These calculated values have been blurred a little, so none is exact

wurtzite GaN, migration of the Si interstitial, +2 charge state
functional: approximate r2SCAN meta-GGA
remark: In r2SCAN a form with the displaced host atom further from the guest, or the host further rearranged, lies up to 0.3 eV below the lowest compact form
energy barrier for migration within the (0 0 1) plane: 1.12 eV

2H-WSe2 [P63/mmc], nearest-neighbor Vac_{Se}–Ta_{W} pair
functional: approximate HSE06 hybrid DFT
E_bind ((Ta_{W}–Vac_{Se}) (q = -1) formed from Ta_{W} (q = -1) + Vac_{Se} (q = 0), energy released on pairing): 0 eV